Estimates, from a fitted model

Columns: ML-estimated formation energy [eV atom⁻¹]; ML-estimated volume per atom V₀ [Å^3]; ML-estimated Debye temperature Θ_D [K]; ML-estimated point of fusion [K]
Cs$_{3}$Er$_{2}$Cl$_{9}$: -2.57, 31.9, 170, 1100
Rb2Mn4H6PdN4O3: -0.83, 12.82, 300, 950
CsCu$_{3}$Te$_{2}$: -0.44, 26.1, 170, 1100
Cu$_{4}$V$_{2}$O$_{9}$: -1.55, 11.54, 410, 1300
Ti$_{2}$Pr$_{2}$O$_{7}$: -3.62, 12.41, 500, 2000
Y2V: 0.06, 25.7, 250, 1400
V$_{0.874}$Sb$_{0.046}$Cr$_{0.92}$O$_{4}$: -2.29, 12.00, 520, 1500
Ti$_{2}$SiBi: -0.54, 18.65, 300, 1600
Cu$_{0.92}$Co$_{1.242}$In$_{0.828}$S$_{4}$: -0.56, 17.64, 320, 1200
NaNiTe$_{2}$: -0.51, 24.5, 190, 960
La0.92Mg0.08H1.9 (Fm-3m): -0.68, 15.09, 340, 1400
Na$_{0.7}$Co$_{0.95}$Fe$_{0.05}$O$_{2}$: -1.49, 11.11, 400, 1300
LiClO$_{3}$: -0.78, 12.67, 350, 500
Tl$_{3}$AgS$_{2}$: -0.30, 25.8, 120, 760
Ta$_{4}$WS$_{12}$: -0.98, 20.6, 240, 1400
NdIO: -2.98, 25.3, 200, 1700
Tc$_{3}$SnO$_{7}$: -1.66, 11.27, 470, 1600
Ta2O7: -2.33, 13.71, 330, 1400
NbSb: -0.38, 20.7, 340, 1900
NaMn2NCl4: -1.26, 21.7, 230, 790
YAgO$_{2}$: -2.53, 16.37, 300, 2000
Nb9Cr2Ge8: -0.44, 16.06, 420, 2000
Ca12Zr2Cr10P15: -1.02, 19.23, 370, 1700
Zn(BH$_{4}$)$_{2}$: -0.03, 10.37, 300, 350
HoBrO: -3.29, 19.86, 230, 1700
Ba11As10: -1.21, 35.4, 190, 1500
B$_{12}$F: -0.41, 7.60, 1200, 2100
GdRhO$_{3}$: -2.45, 11.63, 410, 2000
Li3Gd2VO7: -2.98, 11.16, 460, 1600
BiIn$_{8}$O$_{8}$: -1.49, 16.89, 280, 1300
Nb$_{7}$Ga$_{45}$: -0.21, 17.16, 320, 880
SN$_{2}$O$_{4}$: -0.55, 14.61, 240, 310